Surrogate-model predictions

| crystal | symmetry | system | theory | migration barrier [eV] |
|---|---|---|---|---|
| GaAs | F-43m | Mn migration by the vacancy mechanism, zinc-blende, on Ga's site, paired with a vacancy of Ga, charge -4 | ML-predicted r2SCAN | 1.98 |
| orthorhombic yttrium(III) fluoride | - | interstitial Pt diffusion, q=+2 | surrogate r2SCAN | 2.02 |